Surrogate-model predictions

formula & symmetry & system & method & remark & result \\
\hline
HfO2 & Pca21 & interstitial carbon diffusion, polar orthorhombic, charge +2 & ML-estimated r2SCAN & - & migration enthalpy 1.08 eV \\
ZnO & P63mc & N migration by the interstitial mechanism, wurtzite, charge 0 & ML-r2SCAN & - & migration barrier 1.67 eV \\
crystalline InGaZnO4, with Ga and Zn ordered in rows & - & single Y atom replacing In paired with P occupying one Zn site at nearest-neighbour distance & ML-predicted HSE06 & - & binding energy evaluated at mid-gap 0.14 eV \\
β-Ga2O3 & - & nearest-neighbor pair of a Mn_i interstitial and a H interstitial & estimated HSE06 & shallow levels aren't counted & location of ε(+2/+1) above the valence band edge 3.24 eV \\